Surrogate-model predictions

zinc-blende SiGe [F-43m], Ni_Ge-P_Si complex, an ordered alloy by estimated HSE06 (remark: shallow levels aren't counted) → energy of the 0/-1 transition above the valence band top 0.52 eV